According to ML-DFT-r2SCAN, hexagonal Sc2RhGa3 [P63/mmc] has a first (lowest) plasmon energy of 15.4 eV. At the ML-DFT-r2SCAN level, orthorhombic Hf4In2Co2Ni9Pt [Cccm] shows a first (lowest) plasmon energy of 14.3 eV. At the ML-DFT-r2SCAN level, trigonal V3CoNi4 [P3121] shows a first (lowest) plasmon energy of 12.1 eV. At the ML-DFT-r2SCAN level, trigonal ScMoPd2 [P-3m1] shows a first (lowest) plasmon energy of 10.2 eV. According to ML-DFT-r2SCAN, orthorhombic Mg3PbCo [Cmmm] has a first (lowest) plasmon energy of 12.6 eV. At the ML-DFT-r2SCAN level, ScPdCuZn [F-43m] shows a first (lowest) plasmon energy of 12.7 eV. According to ML-DFT-r2SCAN, tetragonal Ti3VIn2 [P4/mmm] has a first (lowest) plasmon energy of 14.2 eV. At the ML-DFT-r2SCAN level, tetragonal LaPt2Zn9 [I41/amd] shows a first (lowest) plasmon energy of 12.7 eV. According to ML-DFT-r2SCAN, rhombohedral LaTh3Pt2N6 [R-3m] has a first (lowest) plasmon energy of 12.7 eV. At the ML-DFT-r2SCAN level, triclinic BaZn2Ga2 [P1] shows a first (lowest) plasmon energy of 11.2 eV. At the ML-DFT-r2SCAN level, tetragonal CoSe3 [I4/mmm] shows a first (lowest) plasmon energy of 20.2 eV. At the ML-DFT-r2SCAN level, orthorhombic CoNi14Pd [Amm2] shows a first (lowest) plasmon energy of 10.3 eV. At the ML-DFT-r2SCAN level, WNi2Pd5 [Pbam] shows a first (lowest) plasmon energy of 11.4 eV. At the ML-DFT-r2SCAN level, SNi2Al3 [Cmcm] shows a first (lowest) plasmon energy of 18.5 eV. At the ML-DFT-r2SCAN level, tetragonal NbNi5Ga4 [P4/mmm] shows a first (lowest) plasmon energy of 17.2 eV. At the ML-DFT-r2SCAN level, orthorhombic TaCoNi2 [Amm2] shows a first (lowest) plasmon energy of 15.8 eV.